Estimated by a model fitted to DFT

monoclinic HfO2 [P21/c], interstitial Be next to interstitial Li by ML-estimated HSE06 hybrid DFT (remark: shallow levels aren't counted) → transition level above valence band (+1/-1) 5.15 eV
zinc-blende silicon carbide, tellurium–beryllium complex (TeSi–BeSi) by ML-HSE06 hybrid DFT → binding energy (positive if they attract) (Fermi level at the valence band's top) 0.66 eV
β-gallia [C2/m, monoclinic], zinc–barium complex (ZnGa–BaGa) by ML-predicted HSE06 hybrid DFT → binding energy (positive if they attract) (Fermi level at the conduction band's bottom) -0.27 eV
monoclinic zirconium oxide, chromium–aluminum complex (Cr_i–Al_Zr) by ML-estimated HSE06 hybrid DFT → binding energy (positive if they attract) (Fermi level at mid-gap) 1.36 eV
α-aluminium oxide [R-3c, rhombohedral], zinc–sodium complex (ZnAl–NaAl) by ML-HSE06 hybrid DFT (remark: shallow levels aren't counted) → transition level above valence band (+2/+1) 0.31 eV
diamond cubic Si [Fd-3m], F on Si's site next to N on Si's site by surrogate HSE06 hybrid DFT → binding energy (positive if they attract) (F_Si(+1) + N_Si(0) → F_Si–N_Si(+1)) 3.1 eV
monoclinic ordered Hf0.5Zr0.5O2 [Pc, monoclinic], vacancy–strontium complex (VHf–SrHf), long-range-ordered alloy by ML-estimated HSE06 hybrid DFT (remark: shallow levels aren't counted) → transition level above valence band (0/-2) 1.5 eV